Estimates, from a fitted model

For each compound: ML-estimated electrical resistivity [microhm-centimetres]; ML-estimated tensile modulus [GPa]
Sr$_{0.1}$La$_{0.9}$B$_6$: 12, 298
Zr3PbN: 110, 175
MnO0.04Ge0.96 (space group P213): 200, 158
K1 O6 Ru2: 280, 98
hexagonal Ag1 Ge1 Sm1 (space group P-62m): 110, 129
tetragonal B2 C1 Rh2 Tm1 (space group I4/mmm): 53, 167
Na$_{1.8}$Mo$_{5.97}$W$_{0.03}$Se$_6$: 120, 52
PrRh4As12: 360, 172